Source of all values: a machine-learned model estimating the named method's output, not calculations or measurements. Some random noise has been added.

ML-predicted r²SCAN | one F atom in an interstitial position at the buried interface of YGa-covered Si(111) (remark: an idealized interface) | segregation energy | -4.5 eV
Turning to one Bi atom in place of a host Si atom at the plane of contact between Cr3Si and Si(110) (remark: an idealized interface), the ML-predicted r²SCAN bulk-to-interface segregation energy amounts to about -1.1 eV.
For the C_Ge substitutional defect at the Ge(110) face beneath a layer of Yb (remark: an idealized interface), the ML-predicted r²SCAN segregation energy per dopant atom is about -0.84 eV.
Next is one P atom in place of a host Ge atom at the boundary between Ge(111) and a film of Ti2Pd (remark: an idealized interface), where ML-predicted r²SCAN puts the segregation energy (dopant energy at the best interface site minus that inside the semiconductor) at -1.8 eV.
The segregation energy per dopant atom for an interface between Re (hcp) and Ge(001) containing the Mg_Ge substitutional defect (remark: an idealized interface), according to ML-predicted r²SCAN, is -2.4 eV.
We report the ML-predicted r²SCAN segregation energy (best interface site versus semiconductor bulk, negative values favour pile-up) for the C_Ge substitutional defect at the interface of Ge(001) with an overlayer of La2O3 (remark: an idealized interface; a learned potential made the glass) as -1.27 eV.
Note on Si at a site normally held by Ge at the Lu2O3/Ge(001) interface (remark: an idealized interface; a learned potential made the glass): segregation energy per dopant atom with ML-predicted r²SCAN is -1.79 eV.
In the ML-predicted r²SCAN description of interstitial Cu located at the SiGe(110)/RhGe boundary (remark: an idealized interface), the segregation energy (dopant energy at the best interface site minus that inside the semiconductor) is about -1.5 eV.
At the ML-predicted r²SCAN level, the segregation energy for the Se-on-Si substitution at the boundary between Si(110) and a film of VSi2 (remark: an idealized interface) is -2.2 eV.
With ML-predicted r²SCAN, the segregation energy (negative when the best interface site is more stable than a site inside the semiconductor) for an extra Nb atom between lattice sites where GdSi2 meets Ge(111) (remark: an idealized interface) is -2.7 eV.
For the segregation energy (negative when the best interface site is more stable than a site inside the semiconductor) of a single Cr interstitial where Ta meets SiGe(001) (remark: an idealized interface), ML-predicted r²SCAN yields about -2.55 eV.
For O at an interstitial site in the interfacial region of Al (fcc)/Ge(001) (remark: an idealized interface), the segregation energy per dopant atom at the ML-predicted r²SCAN level of theory is about -2.2 eV.
The ML-predicted r²SCAN prediction for the segregation energy (negative when the best interface site is more stable than a site inside the semiconductor) of the Nb3Pt/Si(001) interface with the Na interstitial (remark: an idealized interface) is -1.3 eV.
In this work, the segregation energy (negative when the best interface site is more stable than a site inside the semiconductor) for one Zn atom in an interstitial position where BaSi6 meets Si(001) (remark: an idealized interface) at the ML-predicted r²SCAN level is -1.72 eV.
The ML-predicted r²SCAN dopant segregation energy for Mn at an interstitial site at the Ge(001) face beneath a layer of Tl (remark: an idealized interface) is -1.6 eV.
